{"formula": "C4H10CuIN2", "sg": "C2/m", "xc": "ML-DFT-HSE06", "predicted bandgap [eV]": 3.84}
{"formula": "HoBi3S6 (10-1)", "sg": "#11", "xc": "ML-r2SCAN+rVV10", "remark": "4f levels left out", "valence band maximum below the vacuum level [eV]": 5.17}